Output of a DFT surrogate for known or invented materials.

When triclinic Bi3V2Br4 in #2 is calculated with ML-HSE06, the estimated band gap is 0.97 eV.
We ran ML-r2SCAN+rVV10 on the (001) surface of As4Rh4SeS3 in P-1 (from the bulk band edges) and found that its ionization energy is 5.59 eV.
We ran ML-r2SCAN with HSE06's shift on a-Ge0.63Na0.37Ox (remark: a learned potential made the glass; this method failed a lab check) and found that its estimated Tauc gap is 4.06 eV.
We ran ML-HSE06 + SOC on the junction between GaAs0.3125Sb0.6875 and In0.3125Al0.6875P on a (001) InP substrate (remark: this method failed a lab check) and found that its hole barrier from the first layer into the second is 1.14 eV.
When the (100) surface of cubic CW2O8 in #198 is calculated with ML-r2SCAN, the ionization energy is 8.88 eV.
When the (100) surface of monoclinic BeBAlGeN4 in #7 is calculated with ML-r2SCAN, the surface energy is 2.05 J/m².
We ran ML-r2SCAN+rVV10 on MgCu2-type ZrW2(110) grown on YP(110) (F-43m) (remark: this method failed a lab check) and found that its work of separation is 2.94 J/m².
When a dilute As impurity in A15 wolfram is calculated with ML-r2SCAN, the heat of solution from its element is 1.48 eV.
When tetragonal IrCo14Sb in #123 is calculated with ML-r2SCAN, the estimated band gap is 0.00 eV.
When the (041) surface of MgPdMn in Cmcm is calculated with ML-r2SCAN, the work function is 3.79 eV.
We ran ML-HSEsol on BeGa4S4 in Pa-3 and found that its estimated band gap is 2.59 eV.
We ran ML-r2SCAN on monoclinic Sr2Cu2O3 in #12 and found that its formation energy is -1.90 eV per atom.